Estimates from a network trained on simulations for real and hypothetical materials:

Q: What does ML-r2SCAN+rVV10 give for Gd2ErTl3Te6 (space group Cc) (remark: without LO-TO splitting)?
A: The top zone-centre optical mode is 146 cm-1.

Task: estimate the ML-PBE0 result for Fr4Pd(PO4)2 (space group P-1) (remark: without LO-TO splitting).
Answer: top zone-centre optical mode 1113 cm-1

Q: What does ML-r2SCAN+rVV10 give for BaAl2F8 (space group P2/c) (remark: without LO-TO splitting)?
A: The top zone-centre optical mode is 734 cm-1.

Task: estimate the ML-HSE06 result for Ca3Al2O6 (space group P21) (remark: without LO-TO splitting).
Answer: top zone-centre optical mode 881 cm-1

Q: What does ML-r2SCAN+rVV10 give for Cs3Rb2NaCl6 (space group C2/m) (remark: without LO-TO splitting)?
A: The top zone-centre optical mode is 188 cm-1.

Task: estimate the ML-r²SCAN result for Ba4CaNp2O9 (space group P3_121) (remark: without LO-TO splitting).
Answer: top zone-centre optical mode 600 cm-1

Task: estimate the ML-r2SCAN+rVV10 result for BiYS3 (space group Pnma) (remark: without LO-TO splitting).
Answer: top zone-centre optical mode 315 cm-1

Task: estimate the ML-r²SCAN result for SnGeClF3 (space group Aem2) (remark: without LO-TO splitting).
Answer: top zone-centre optical mode 493 cm-1

Task: estimate the ML-r2SCAN+U result for Zn5Mn3O8 (space group P-3m1) (remark: without LO-TO splitting).
Answer: top zone-centre optical mode 538 cm-1

Q: What does ML-r2SCAN+rVV10 give for Na2Sr3PaS6 (space group C2/m) (remark: without LO-TO splitting)?
A: The top zone-centre optical mode is 285 cm-1.

Q: What does ML-r²SCAN give for Y2AlGe2 (space group Immm) (remark: without LO-TO splitting)?
A: The top zone-centre optical mode is 287 cm-1.

Task: estimate the ML-r²SCAN result for Sr3CaGa8O16 (space group P-1) (remark: without LO-TO splitting).
Answer: top zone-centre optical mode 792 cm-1

Task: estimate the ML-r²SCAN result for Hf3Si3SnBC27 (space group Pm-3m) (remark: without LO-TO splitting).
Answer: top zone-centre optical mode 1751 cm-1

Q: What does ML-r2SCAN+U give for Sr7MnAl6F34 (space group C2/m) (remark: without LO-TO splitting)?
A: The top zone-centre optical mode is 685 cm-1.

Task: estimate the ML-HSE06 result for Cd3TeO6 (space group P21/c) (remark: without LO-TO splitting).
Answer: top zone-centre optical mode 723 cm-1

Task: estimate the ML-r²SCAN result for In4Bi2S9 (space group Pmn21) (remark: without LO-TO splitting).
Answer: top zone-centre optical mode 346 cm-1

Q: What does ML-r2SCAN+U give for LaCuZnFeO6 (space group Pc) (remark: without LO-TO splitting)?
A: The top zone-centre optical mode is 660 cm-1.

Q: What does ML-r²SCAN give for RaCuO2(O2) (space group P-1) (remark: without LO-TO splitting)?
A: The top zone-centre optical mode is 1095 cm-1.

Q: What does ML-r2SCAN+U give for RaFeOsO6 (space group P312) (remark: without LO-TO splitting)?
A: The top zone-centre optical mode is 746 cm-1.

Q: What does ML-r²SCAN give for CAlO3 (space group Pm-3m) (remark: without LO-TO splitting)?
A: The top zone-centre optical mode is 1390 cm-1.

Task: estimate the ML-r2SCAN+U result for Ta2AlCu3NO9 (space group P-1) (remark: without LO-TO splitting).
Answer: top zone-centre optical mode 1068 cm-1

Q: What does ML-r²SCAN give for Cl5(BF4)2F4 (space group P-1) (remark: without LO-TO splitting)?
A: The top zone-centre optical mode is 1149 cm-1.

Task: estimate the ML-HSE06 result for WGeO5 (space group C2/c) (remark: without LO-TO splitting).
Answer: top zone-centre optical mode 1034 cm-1

Q: What does ML-r2SCAN+rVV10 give for Be4AsPI2 (space group I-42m) (remark: without LO-TO splitting)?
A: The top zone-centre optical mode is 644 cm-1.